formula	space group	system	functional	ionization energy [eV]
hexagonal BaHfSi3O9(11-20)	P-6c2	from the bulk band edges	ML-r2SCAN meta-GGA	8.03